# A fitted model's guesses for known or invented materials

a (110)-oriented BaGeSe₂ surface [Pmc2₁] was studied in ML-r2SCAN+rVV10, where its E_vac − E_VBM equals 4.07 eV.

a (100)-oriented CaCdO₂ surface [Pna2₁] was studied in ML-r²SCAN, where its E_vac − E_VBM equals 4.63 eV.

The (001) surface of Ni2FeGaMo2O8 [Pmma] was studied in ML-r2SCAN+U, where its E_vac − E_VBM equals 4.94 eV.

a (010)-oriented CsO₇TcW surface [Pmn2₁] was studied in ML-r2SCAN+U+rVV10, where its E_vac − E_VBM equals 6.82 eV.